Surrogate-model predictions

- Pm-3n Mo3Ge(100) on Cmc21 WP2(010): surrogate r²SCAN+rVV10 separation work 3.23 J/m²
- ZnWO₄ (010) [P2/c] covered by Na₂HgO₂ (001) [I4/mmm]: surrogate r²SCAN+rVV10 separation work 0.74 J/m²
- CaTe (100) [Fm3̄m] covered by MgF₂ (101) [P4₂/mnm]: surrogate r²SCAN+rVV10 separation work 0.83 J/m²
- Fm-3m LuS(100) on I4/mcm CoSn2(110): surrogate r²SCAN+rVV10 separation work 1.52 J/m²
- Bi₃Se₄ (0001) [R3̄m] covered by Nb₃Te₄ (101̄0) [P6₃/m]: surrogate r²SCAN+rVV10 separation work 1.12 J/m²
- PrOCl (001) [P4/nmm] covered by NbN (101̄2) [P6̄m2]: surrogate r²SCAN+rVV10 (remark: this method failed a lab check: work of separation) separation work 0.98 J/m²
- CaF₂ (111) [Fm3̄m] covered by Ta₂Se (001) [P4/nmm]: surrogate r²SCAN+rVV10 (remark: this method failed a lab check: work of separation) separation work 0.34 J/m²
- P63/mmc C(0001) on P6/mmm ScB2(10-11): surrogate r²SCAN+rVV10 separation work 0.6 J/m²
- Im-3m Li(110) on I4/mcm W2B(211): surrogate r²SCAN+rVV10 separation work 2.52 J/m²
- YSi₂ (001) [I4₁/amd] covered by Y₃Ge₅ (011) [Fdd2]: surrogate r²SCAN+rVV10 separation work 1.97 J/m²
- ZnS (0001)A [P6₃mc] covered by CaMg₂As₂ (0001) [P3̄m1]: surrogate r²SCAN+rVV10 separation work 0.46 J/m²
- Ta₂C (011̄1) [P3̄m1] covered by Pt₂Si₃ (101̄0) [P6₃/mmc]: surrogate r²SCAN+rVV10 separation work 2.94 J/m²
- Im-3m Li(100) on Fddd TiSi2(010): surrogate r²SCAN+rVV10 separation work 1.87 J/m²
- Os (101̄0) [P6₃/mmc] covered by V₃S (101) [I4̄2m]: surrogate r²SCAN+rVV10 separation work 4.97 J/m²
- BaNiO₃ (101̄0) [P6₃/mmc] covered by As₂SO₆ (001) [P2₁2₁2]: surrogate r²SCAN+rVV10 separation work 0.52 J/m²
- P63/mmc Sr(0001) on Im-3m Ir3Ge7(110): surrogate r²SCAN+rVV10 separation work 2.22 J/m²